{"formula": "amorphous 49.5ZrO2–29.5TiO2–15.8GeO2–5.3La2O3 (mol%)", "xc": "ML-DFT (r2SCAN)", "remark": "a learned potential made the glass", "static k value": 21.5}
{"formula": "a-Nb0.58Zr0.22La0.2O1.072N0.745", "xc": "ML-DFT (r2SCAN)", "remark": "a learned potential made the glass", "static k value": 28.8}
{"formula": "amorphous 56HfO2–27ZrO2–17SiO2 (mol%)", "xc": "ML-DFT (r2SCAN)", "remark": "a learned potential made the glass", "static k value": 16.9}
{"formula": "a-In58C39N3 (1.900 g/cm3)", "xc": "ML-DFT (r2SCAN)", "remark": "a learned potential made the glass", "static k value": 19.7}